- FeCa2Te4PO12 in P21/m, T/K = 300: ML-r²SCAN lattice thermal conductivity of a polycrystal with 100 nm grains 1.3 W m⁻¹ K⁻¹
- NbLu3O7 in Pnma, T/K = 300: ML-r²SCAN lattice thermal conductivity of a polycrystal with 100 nm grains 2.1 W m⁻¹ K⁻¹
- PdKRbSe2 in Imm2, T/K = 300: ML-r2SCAN+rVV10 lattice thermal conductivity of a polycrystal with 100 nm grains 1.7 W m⁻¹ K⁻¹
- ZnIn2GeO6 in R3, at 300 K: ML-r²SCAN lattice thermal conductivity of a polycrystal with 100 nm grains 4.2 W m⁻¹ K⁻¹
- SnDy2O5 in Pbam, T/K = 300: ML-r²SCAN lattice thermal conductivity of a polycrystal with 100 nm grains 3.9 W m⁻¹ K⁻¹
- InSn2CuS4 in I-42m, T/K = 300: ML-r²SCAN lattice thermal conductivity of a polycrystal with 100 nm grains 1.1 W m⁻¹ K⁻¹
- Ba2Se3Te in P1, T/K = 300: ML-r2SCAN+rVV10 lattice thermal conductivity of a polycrystal with 100 nm grains 0.9 W m⁻¹ K⁻¹
- PtInNbO6 in I41md, at 300 K: ML-r²SCAN lattice thermal conductivity of a polycrystal with 100 nm grains 6 W m⁻¹ K⁻¹
- Ni3Cs4F10 in P-1, T/K = 300: ML-r2SCAN+U lattice thermal conductivity of a polycrystal with 100 nm grains 0.8 W m⁻¹ K⁻¹
- BeAl2S4 in Cccm, at 300 K: ML-r²SCAN lattice thermal conductivity of a polycrystal with 100 nm grains 9 W m⁻¹ K⁻¹
- BeSe in F-43m, T/K = 300: ML-r2SCAN+rVV10 lattice thermal conductivity of a polycrystal with 100 nm grains 39 W m⁻¹ K⁻¹
- MgFe2F6 in R3, at 300 K: ML-r2SCAN+U lattice thermal conductivity of a polycrystal with 100 nm grains 4.3 W m⁻¹ K⁻¹
- Sn9Mn3Na10Se18S8 in R3m, T/K = 300: ML-r2SCAN+rVV10 lattice thermal conductivity of a polycrystal with 100 nm grains 1.0 W m⁻¹ K⁻¹
- RuLi2O3 in C2/c, T/K = 300: ML-r²SCAN lattice thermal conductivity of a polycrystal with 100 nm grains 4.1 W m⁻¹ K⁻¹
- K2Lu2Fe2Ni2O11 in C2/c, at 300 K: ML-r2SCAN+U lattice thermal conductivity of a polycrystal with 100 nm grains 3.2 W m⁻¹ K⁻¹
- CdKBr3 in Pnma, T/K = 300: ML-r2SCAN+rVV10 lattice thermal conductivity of a polycrystal with 100 nm grains 0.6 W m⁻¹ K⁻¹
- CaNaH3 in Pnma, T/K = 300: ML-r²SCAN lattice thermal conductivity of a polycrystal with 100 nm grains 3.5 W m⁻¹ K⁻¹
- Ac2S3 in Pnma, T/K = 300: ML-r²SCAN lattice thermal conductivity of a polycrystal with 100 nm grains 1.6 W m⁻¹ K⁻¹
- InLaCs2Te5 in C2/m, T/K = 300: ML-r2SCAN+rVV10 lattice thermal conductivity of a polycrystal with 100 nm grains 0.4 W m⁻¹ K⁻¹
- Na2Ge2O5 in Pbca, T/K = 300: ML-r²SCAN lattice thermal conductivity of a polycrystal with 100 nm grains 1.7 W m⁻¹ K⁻¹
- SnMgBa2S5 in Cmc21, T/K = 300: ML-r2SCAN+rVV10 lattice thermal conductivity of a polycrystal with 100 nm grains 0.9 W m⁻¹ K⁻¹
- NaCdP in Pnma, at 300 K: ML-r²SCAN lattice thermal conductivity of a polycrystal with 100 nm grains 1.3 W m⁻¹ K⁻¹
- AgLa3SiO7 in P63, T/K = 300: ML-r²SCAN lattice thermal conductivity of a polycrystal with 100 nm grains 1.9 W m⁻¹ K⁻¹
- MgMnCo2WO9 in P312, at 300 K: ML-r2SCAN+U lattice thermal conductivity of a polycrystal with 100 nm grains 7 W m⁻¹ K⁻¹